Within ML-r2SCAN+rVV10 with HSE06 band edges, the Ba₃TiS₅(001)/BaBiO₃(111) heterojunction is found to have a conduction band offset (Ba₃TiS₅ relative to BaBiO₃) of 1.78 eV.